Estimated by a model fitted to DFT

Compound; System; Theory; Result
monoclinic ZrO2; nearest-neighbor pair of an Y atom occupying a Zr site and an As atom occupying an O site; surrogate HSE06; E_B (neutral) 2.43 eV
anatase (TiO2); Si on Ti's site next to interstitial Be; ML-HSE06; stabilization energy of the pair in Si_Ti(0) + Be_i(+2) → Si_Ti–Be_i(+2) 0.34 eV